Machine-learning estimates, not calculations

C (Fd-3m), complex of an interstitial Cu atom and Si at a site normally held by C at nearest-neighbour separation
functional: ML-HSE06
remark: shallow levels aren't counted
depth of the +1/0 level below the CBM: 1.95 eV

monoclinic HfO2, vacancy of Hf next to interstitial Mn
functional: ML-predicted HSE06
remark: shallow levels aren't counted
transition level below conduction band (+2/+1): 4.01 eV